Estimated by a model fitted to DFT

compound, functional, remark, work of separation [J/m²]
R-3m SrNiF6(11-20) on Fm-3m SrS(100), ML-predicted r2SCAN+rVV10, -, 1.1
half-Heusler TaRuSb (100)/cubic lead sulfide (110) interface, ML-predicted r2SCAN+rVV10, -, 1.6
Cmce Ba2PdF6(100) on F-43m ZrCoBi(100), ML-predicted r2SCAN+rVV10, -, 1.6
Pnma CaSnO3(010) on I-42d ZnGeP2(100), ML-predicted r2SCAN+rVV10, -, 1.4
I41md NbAs(001) on P6/mmm CoSn(20-21), ML-predicted r2SCAN+rVV10, -, 3.4
FeB-type zirconium monogermanide (010)/cubic calcium sulfide (100) interface, ML-predicted r2SCAN+rVV10, this method failed a lab check: work of separation, 0.7
CdSb-type zinc monoarsenide (010)/trigonal silica (10-10) interface, ML-predicted r2SCAN+rVV10, -, 1.6
P63/mmc Ta4AlC3(0001) on Pm-3m KMgF3(100), ML-predicted r2SCAN+rVV10, this method failed a lab check: work of separation, 0.8